# Values estimated by a neural network (not first-principles results)

Q: What does ML-r²SCAN+U shifted to the HSE06 gap give for Hf2Cr4O9 in P-3c1, No. 165?
A: The refractive index in the long-wavelength limit is 2.27.

Q: What does ML-r²SCAN+rVV10 shifted to the HSE06 gap give for ZrThSe6 in Pm, No. 6?
A: The refractive index in the long-wavelength limit is 2.89.

Task: estimate the ML-r²SCAN+U shifted to the HSE06 gap result for MnBeSi2O6 in C2/c, No. 15.
Answer: refractive index in the long-wavelength limit 1.67

Task: estimate the ML-r²SCAN+rVV10 shifted to the HSE06 gap result for Ru3S5F2 in P-3, No. 147.
Answer: refractive index in the long-wavelength limit 3.36

Q: What does ML-r²SCAN+rVV10 shifted to the HSE06 gap give for SrLiRbCl4 in P21/m, No. 11?
A: The refractive index in the long-wavelength limit is 1.63.

Task: estimate the ML-r²SCAN+rVV10 shifted to the HSE06 gap result for BiTlCeRbSe4 in P1, No. 1.
Answer: refractive index in the long-wavelength limit 2.58

Task: estimate the ML-r²SCAN shifted to the HSE06 gap result for Zn7(HPO4)4(PO4)2 in P-1.
Answer: refractive index in the long-wavelength limit 1.63

Task: estimate the ML-r²SCAN+U shifted to the HSE06 gap result for MnNiSr3O6 in R-3c, No. 167.
Answer: refractive index in the long-wavelength limit 2.05